Surrogate-model predictions

[ML-estimated HSE06] baddeleyite-type HfO2, Ni-on-Hf substitution adjacent to Li at an interstitial site: pair binding energy for a Fermi level at the conduction band's bottom = 1.2 eV
[estimated HSE06] wurtzite GaN in P63mc, Y on the Ga sublattice as a nearest neighbour of the Li interstitial: binding energy (attraction positive) for Y_Ga(0) + Li_i(+1) → Y_Ga–Li_i(+1) = 0.11 eV
[ML-HSE06] 2H-WS2, nearest-neighbour configuration of a single Se atom replacing S and the Ga-on-W substitution: neutral-state association energy = 0.06 eV
[surrogate HSE06] cubic AlAs, Ga substituting for As paired with interstitial K: energy lowering upon pairing, Ga_As(-1) + K_i(+1) → Ga_As–K_i(0) = 0.65 eV